Compound & Space group & Functional & S-wave velocity V$_S$ [km s⁻¹] \\
\hline
Sc$_8$Ge$_3$OS$_3$ & R$\bar{3}$m, No. 166 & ML-DFT-r2SCAN & 3.86 \\